ML estimates for known or invented materials.

ML-r2SCAN run on Al-Au-Sn compound AlAuSn2 (space group P4/nmm) finished: electron-phonon resistivity at 300 K = 17.3 micro-ohm cm
ML-r²SCAN on a learned potential's paths run on cubic magnesium nitride, N vacancy diffusion, ion charge: -3, path: the easiest finished: migration energy = 2.32 eV
ML-HSE06 run on sodium lithium titanium sulfide (NaLiTiS3) (space group P2_1/m), v_Ti (remark: further charges may be stable) finished: (0/+1) CTL above the VBM = 0.66 eV
ML-r2SCAN run on SiO2–Co3Bi interface (remark: a learned potential made the glass) finished: rigid work of separation = 0.04 J/m²
ML-r²SCAN+rVV10 run on amorphous Si0.48La0.22Ti0.21Zr0.09O1.89 (remark: a learned potential made the glass) finished: density = 3.93 g/cm3
ML-r2SCAN run on silver copper yttrium sulfide (Ag2CuYS4) (space group I-42m) finished: estimated energy band gap = 0.00 eV
ML-r2SCAN run on PtSi on GaN(10-10) finished: interface energy E_int = 1.01 J/m²
ML-r²SCAN+rVV10 run on amorphous SiOxNy (O:N = 94:6) (remark: a learned potential made the glass) finished: formation energy = -2.83 eV per atom
ML-r²SCAN+rVV10 run on amorphous Ta0.63Ge0.32Se0.05 (remark: a learned potential made the glass) finished: Young's modulus = 151 GPa
ML-HSE06 run on wurtzite-stannite Cu2MgSiS4, (110) surface, from the bulk band edges finished: ionization potential = 5.63 eV
ML-r²SCAN+rVV10 run on yttrium silver aluminum sulfide (Y3Ag4AlS8) (space group P2_1/m) (remark: without LO-TO splitting) finished: top zone-centre optical mode = 411 cm-1
ML-r2SCAN run on Be23Cr7TiSnN32 (space group Cm) finished: estimated energy band gap = 1.27 eV
ML-r²SCAN+rVV10 run on Ba7SrSn2As7P (space group P4_2/nmc) finished: effective mass (holes) = 0.91 m0
ML-r2SCAN run on Hf4Zr2TaB6Mo2 (space group P2/m), (101) surface finished: work function φ = 3.85 eV
ML-r2SCAN run on L21 Co2FeAl, (111) surface finished: γ_surf = 2.94 J/m²
ML-r²SCAN with HSE06 band edges run on ScGa contact to Si(110), with segregated Li (remark: this method failed a lab check) finished: n-type Schottky barrier height = 0.30 eV